ML-HSE gives MgAl₄S₇ in No. 216 an optical dielectric constant of 4.8.

ML-r²SCAN and HSE06 predicts that potassium hexafluorostannate(IV) in No. 139 has an optical dielectric constant of 1.9.

ML-r²SCAN gives Na2LiSi3 in C2/c a r2SCAN high-frequency relative permittivity of 8.

ML-r²SCAN predicts that RbLi2Ga2(InO3)3 in P2/c has an optical dielectric constant of 3.6.